Estimated by a model fitted to DFT

According to estimated r2SCAN+rVV10, Th(100)/HfW2(100) has a work of interfacial separation of 3.7 J/m².

At the estimated r2SCAN+rVV10 level, YMg(100)/Ta3AlC2(0001) shows a work of interfacial separation of 3.1 J/m².

According to estimated r2SCAN+rVV10, BaAg2(011)/YGe(111) has a work of interfacial separation of 1.1 J/m².

According to estimated r2SCAN+rVV10, WN(0001)/RbYS2(0001) (remark: this method failed a lab check: work of separation) has a work of interfacial separation of 0.8 J/m².

At the estimated r2SCAN+rVV10 level, WB2(10-12)/Au(100) shows a work of interfacial separation of 3.1 J/m².

At the estimated r2SCAN+rVV10 level, TiSi2(010) [Fddd]/BaMg2Bi2(0001) (remark: this method failed a lab check: work of separation) shows a work of interfacial separation of 1.6 J/m².

At the estimated r2SCAN+rVV10 level, HfB2(10-11)/YZn(111) shows a work of interfacial separation of 3.2 J/m².

At the estimated r2SCAN+rVV10 level, Hf5Al3N(10-10)/AgInS2(110) (remark: this method failed a lab check: work of separation) shows a work of interfacial separation of 2.3 J/m².

At the estimated r2SCAN+rVV10 level, ScNiBi(110)/CdSnAs2(110) shows a work of interfacial separation of 1.9 J/m².

At the estimated r2SCAN+rVV10 level, Tl(10-10)/Hf3Si2(100) shows a work of interfacial separation of 1.9 J/m².

At the estimated r2SCAN+rVV10 level, Mg2GeO4(111)/ScPO4(100) shows a work of interfacial separation of 1.9 J/m².

At the estimated r2SCAN+rVV10 level, KI(100)/Bi2SiO5(100) shows a work of interfacial separation of 0.4 J/m².

According to estimated r2SCAN+rVV10, cubic CdS(111)A/LiRhO2(0001) has a work of interfacial separation of 0.7 J/m².

According to estimated r2SCAN+rVV10, MgO2H2(0001)/Li2Se(111) has a work of interfacial separation of 0.4 J/m².

At the estimated r2SCAN+rVV10 level, ZrSi(111)/ZnSnF6(01-12) (remark: this method failed a lab check: work of separation) shows a work of interfacial separation of 1.1 J/m².

At the estimated r2SCAN+rVV10 level, BaNiO3(10-10)/Ba2MgWO6(111) shows a work of interfacial separation of 1.6 J/m².